Machine-learning estimates for materials that may not exist

Within ML-r2SCAN, monoclinic IrCu₂Ni₈ in C2/m is found to have a minimum unscreened plasma energy over polarizations of 3.78 eV.
Within ML-r2SCAN, orthorhombic Mg₂ZnIn₂ in Amm2 is found to have a minimum unscreened plasma energy over polarizations of 7.94 eV.
TiNi6Ge4 in P-6m2 was studied in ML-r2SCAN, where its minimum unscreened plasma energy over polarizations equals 2.56 eV.
monoclinic Pd₄GeAs in C2/m was studied in ML-r2SCAN, where its minimum unscreened plasma energy over polarizations equals 4.17 eV.